Estimates, from a fitted model

ML-estimated energy gap [eV]:
Sn0.1Ge0.9O, 2.49
CeSbS2O (P4/nmm), 0.89
Cs0.8Rb0.2InSn2S6 (R-3m), 2.38
InZn5Se, 0.95
Sn0.23Mn0.77Se, 1.60
Cs3Bi1.04Sb0.96Br9, 2.39
FeAl(InO3)2, 2.48
SnBa3As2Se8, 1.22
BiCaSe3, 0.73
ScKTe2, 1.67
InAlS3, 2.85
AgCuAl2Se4 (I-42d), 2.59
NaYb0.5Lu0.5Se2, 2.05
K0.3Cs2.7As, 0.90
ScRb3Se3, 2.55
CsKP2Se8, 2.29